Estimates for ideal, clean interfaces

Na(110)/Ta-ended tungsten carbide-type TaN(10−11) stack by ML-r2SCAN+rVV10 (remark: this method has passed no lab check, and failed one on pairs that react) => W_sep 1.34 J/m^2
R-3m LaSb5O12(10-14) on Pnma ScAlO3(100) by ML-r2SCAN+rVV10 => W_sep 1.29 J/m^2
P4/mbm Nb3B2(110) on top of Fm-3m Rh2P(111) by ML-r2SCAN+rVV10 => W_sep 3.84 J/m^2
I4/mcm Mo5Si3(110) on top of P6222 NbGe2(10-10) by ML-r2SCAN+rVV10 => W_sep 3.6 J/m^2